Estimates, from a fitted model

Columns: ML-estimated formation enthalpy [eV/atom]; ML-estimated bulk modulus [GPa]; ML-estimated thermal conductivity k [W/(m K)]; ML-estimated average volume per atom [Å^3]
Ba2Zr7O16: -3.76 158 2.4 13.3
MnCl13: -0.45 8.3 1.3 27
TaAu2: -0.11 194 28 16.8
Na2Se3: -0.77 21.4 1.0 25
LiAgS [Pnma]: -0.77 52 1.1 17.5
Nb8.41Ni4.59 [R-3m]: -0.15 207 13 15.5
Zn2ScSbO6: -2.32 178 4.8 11.1
CeCu10Mg2 [I4/mmm]: -0.10 100 29 14.4